Formula; Symmetry; Case; Theory; Remark; Result
a-Te-Si-Sn (24 at.% Si and 13 at.% Sn, balance Te); -; -; ML-r²SCAN+rVV10; a learned potential made the glass; average atomic coordination 2.7
triclinic Li₃SnB₅O₁₀; P-1, triclinic; -; ML-r²SCAN shifted to the HSE06 gap; -; limiting efficiency of a 0.5-micrometre-thick solar cell based on the direct absorption spectrum 0.0 %
SrLa(SO4)2; Imm2; at 300 K; ML-r2SCAN; -; median group velocity v_g of the heat carriers 2.58 km/s
monoclinic Hf₃Mg₁₈Ni₄Rh₂; Pm, monoclinic; -; ML-r2SCAN; -; atomisation energy per atom 3.10 eV per atom